Surrogate-model predictions for materials that may not exist (not simulated directly)

[ML-r2SCAN + spin-orbit coupling] Cu2WSe3 (space group Cmc2_1, #36): spin-splitting parameter α of the conduction band = 0.3574 eV Å
[ML-r2SCAN] CaIn2O4 (space group P1): mean sound speed = 3.22 km/s